These calculated values have been blurred a little, so none is exact

compound	space group	case	functional	remark	result
B1 MgO	-	Al_Mg-V_O complex	approximate HSE06	at or just beyond a band edge in HSE06	+1/0 level below the conduction band minimum -0.29 eV
HfO2	Pca21	substitutional Sr on the Hf site and a single Al atom replacing Hf side by side	approximate HSE06	the host may rearrange around Al_Hf–Sr_Hf(-1)	charge transition level (-1/-3) below the conduction band minimum 4.01 eV
C	Fd-3m	Mg on C's site next to S on C's site	approximate HSE06	-	E_C − ε(0/-2) 0.21 eV
4H-SiC	P63mc	single B atom replacing C immediately neighbouring P occupying one Si site	approximate HSE06	-	distance of the +1/0 level below the conduction band 3.02 eV
diamond-cubic Ge	-	In_Ge-N_Ge complex	approximate HSE06	-	transition level below conduction band (0/-1) -0.14 eV
orthorhombic Si2N2O	-	B substituting for Si with a single H interstitial as its nearest neighbour	approximate HSE06	-	CBM-referenced depth of ε(+1/0) 6.83 eV